Estimates, from a fitted model

# ML-estimated a-axis lattice constant [nm]; ML-estimated modulus of compression [GPa]
tetragonal Yb0.6Lu0.4VO4 (I41/amd, no. 141): 0.727 150
rhombohedral CeKO2 (R-3m, no. 166): 0.3618 76
tetragonal Sr2CuTe0.06W0.94O6 (I4/m, no. 87): 0.5390 140
rhombohedral Cr20Te7 (R-3, no. 148): 0.6072 90
hexagonal GaMnO7Tb3 (P63, no. 173): 0.951 150
cubic CsF6SrZn (Fd-3m, no. 227): 0.864 39
Rb2Si3PbS9 (P-3c1): 1.001 22
hexagonal Al3Lu3P2Si (P-62m, no. 189): 0.5996 90
cubic AgInSe4Zn2 (F-43m, no. 216): 0.5904 53
Yb0.1Lu1.9O3 (Ia-3): 1.127 160
SrMg1.5Hg1.5SiN4 (I41/a): 0.857 110
tetragonal F7K3W (I41/a, no. 88): 0.760 30
tetragonal EuLuOSe2 (P4/nmm, no. 129): 0.4237 79
Al2SeO2 (P-3m1): 0.3715 130
tetragonal Cs5P4Se12Y (P42/m, no. 84): 1.315 15
hexagonal Lu10RuY3 (P63/mmc, no. 194): 0.696 51
hexagonal CrGeTi (P-62m, no. 189): 0.5661 130
rhombohedral CdP2Rb4 (R-3m, no. 166): 0.5849 17
In5C3N (P63mc): 0.4484 100
cubic PdSiSn (F-43m, no. 216): 0.6183 110
tetragonal CaNdOV (P4/nmm, no. 129): 0.4198 66
hexagonal Nb3NiSe6 (P6322, no. 182): 0.5861 80
hexagonal Nb0.02W0.98O2 (P63/mmc, no. 194): 0.4184 260
cubic Ca4P4Si (P-43n, no. 218): 0.934 58